1. GaNbOSe3 (P1): ML-r²SCAN valence-band hole effective mass 1.03 m0
2. CsLaMgCl6 (P-31c): ML-r2SCAN+rVV10 valence-band hole effective mass 10.6 m0
3. ZnPSeTe2 (C2/m): ML-r2SCAN+rVV10 valence-band hole effective mass 0.52 m0
4. Rb2CdF3Cl (R-3): ML-r2SCAN+rVV10 valence-band hole effective mass 6.4 m0